Estimates, from a fitted model

Columns: ML-estimated C12 [gigapascals]; ML-estimated volume per atom V₀ [Å³ per atom]; ML-estimated melting temperature T_m [K]; ML-estimated thermal conductivity k [W m⁻¹ K⁻¹]
Mg2.82Be0.18Sb2 | 38, 25.7, 1189, 1.59
Ni0.24Pd0.76 | 150, 13.92, 1595, 82
Al0.0475Ga0.9025O | 90, 14.10, 1629, 9.1
LaCl2.1Br0.9 | 25, 28.2, 1090, 1.18
MgEr4Co | 38, 25.4, 1082, 0.98
Cr0.73Ru0.27 | 130, 12.63, 1784, 11.2
Ho2PtO4 | 150, 13.08, 2129, 3.49
Mn0.04Cu0.96 | 120, 12.01, 1247, 153
Ta3Sb7 | 56, 22.6, 1636, 11.3
PbMg0.61Nb0.39O3 | 77, 13.00, 1510, 1.53
Co0.9Sn0.1 | 110, 12.03, 1517, 35.4
Rh5GeNb2 | 180, 14.57, 1835, 10.1
Yb0.1Y0.9 | 27, 33.7, 1454, 4.91
MgN | 63, 11.30, 1601, 10.7
Y3S4 | 56, 21.6, 2005, 3.90
La21Fe8Bi7N12 | 52, 23.0, 1544, 1.30
K2BiAgCl6 | 21, 29.3, 711, 0.422
Pt0.9Au0.1 | 220, 15.15, 1819, 57
Ga(ClO3)3 | 15, 14.46, 443, 2.15
NdFeCo3S | 100, 14.81, 1437, 10.4
Mg5Mo2Pd2 | 69, 17.47, 1140, 14.6
Ni0.87V0.13 | 170, 11.06, 1529, 32.7
Zr0.98Cd0.02N2 | 160, 10.36, 2321, 17.9
Hf0.6Ti0.4Sn | 80, 21.1, 1719, 9.7
OsBr3 | 14, 26.7, 644, 2.71
V0.55Nb0.45 | 130, 15.87, 2082, 19.5
Fe0.09Ni0.91 | 140, 11.00, 1669, 95
Cu0.92Au0.08 | 120, 12.20, 1264, 240
InAu | 78, 21.0, 763, 63
ZrCo12 | 130, 12.04, 1646, 26.4
Sr4Re2TeO12 | 67, 13.96, 1486, 1.32
Mn2.66Ir0.75Rh4.25B2 | 160, 12.21, 1620, 10.6